Surrogate-model predictions

P63/mmc MoSe2(0001) on Cmcm Ca3VN3(010) | estimated r²SCAN+rVV10 | work of separation 0.7 J/m²
I4/mmm ZrH2(112) on Pca21 ZrO2(100) | estimated r²SCAN+rVV10 (remark: this method failed a lab check: work of separation) | work of separation 1.6 J/m²